## tetragonal Mg7ScNb4Pt12 (space group #123)
ML-r²SCAN results
Im(ε) at 633 nm: 19.9

## rhombohedral Pd3GeCa3 (space group #166)
ML-r²SCAN results
Im(ε) at 633 nm: 10.4

## La6As5Se (space group C2/m)
ML-r2SCAN+rVV10 results
Im(ε) at 633 nm: 7.3

## tetragonal MoRu4Ga3 (space group #139)
ML-r²SCAN results
Im(ε) at 633 nm: 30.5

## monoclinic Ba3Al4Bi2 (space group #12)
ML-r2SCAN+rVV10 results
Im(ε) at 633 nm: 15.1

## V2PtAl (space group P21/m)
ML-r²SCAN results
Im(ε) at 633 nm: 24.5

## tetragonal Pt5Pd4Cu (space group #123)
ML-r²SCAN results
Im(ε) at 633 nm: 19.7

## AgZnTa2S4 (space group I4/mmm)
ML-r²SCAN results
Im(ε) at 633 nm: 8.3

## orthorhombic FeCoNi3 (space group #63)
ML-r²SCAN results
Im(ε) at 633 nm: 27.8

## hexagonal SrPd6Cu4 (space group #187)
ML-r²SCAN results
Im(ε) at 633 nm: 18.4

## rhombohedral Sc16Tl2Ge2C6S11 (space group #166)
ML-r2SCAN+rVV10 results
Im(ε) at 633 nm: 7.7

## rhombohedral La4MgIr2Ru2W2 (space group #166)
ML-r²SCAN results
Im(ε) at 633 nm: 24.9

## tetragonal FeNi5Ga (space group #123)
ML-r²SCAN results
Im(ε) at 633 nm: 29.8

## tetragonal Ni4Pd5 (space group #139)
ML-r²SCAN results
Im(ε) at 633 nm: 19.3

## rhombohedral ScCu9Ag2 (space group #166)
ML-r²SCAN results
Im(ε) at 633 nm: 14.4

## monoclinic IrAg2Ga8 (space group #12)
ML-r²SCAN results
Im(ε) at 633 nm: 30.8